Estimated by a model fitted to DFT

Crystal	Method	Remark	Work of separation [J/m²]
P42/n Zr3Si(100) on Cmcm InI(010)	estimated r2SCAN+rVV10	this method failed a lab check: work of separation	1.6